1. rhombohedral CuInMgHfBa (space group R-3m, #166): ML-r2SCAN meta-GGA elastic stiffness C12 35 GPa
2. tetragonal TiCo2SnN (titanium cobalt tin nitride) (space group P4/mmm, #123): ML-r2SCAN meta-GGA elastic stiffness C12 128 GPa
3. rhombohedral NiGa4Sn2 intermetallic (space group R-3m, #166): ML-r2SCAN meta-GGA elastic stiffness C12 53 GPa
4. Ti2Nb2Zn3SiO14 (space group C2/m): ML-r2SCAN meta-GGA elastic stiffness C12 117 GPa
5. tetragonal LaAu2MgSi (lanthanum gold magnesium silicide) (space group I4mm, #107): ML-r2SCAN meta-GGA elastic stiffness C12 52 GPa
6. orthorhombic La3Si5 (lanthanum silicide) (space group Fdd2, #43): ML-r2SCAN meta-GGA elastic stiffness C12 43 GPa
7. monoclinic Ca8InAu2 intermetallic (space group C2/m, #12): ML-r2SCAN meta-GGA elastic stiffness C12 21 GPa
8. Sr3Al2InCu6Sb3 (space group Cmmm): ML-r2SCAN meta-GGA elastic stiffness C12 35 GPa